Surrogate-model predictions for possibly hypothetical materials (not calculations):

When full-Heusler Sr$_{2}$AuBi is calculated with ML-r2SCAN+rVV10, the bulk modulus is 40 GPa.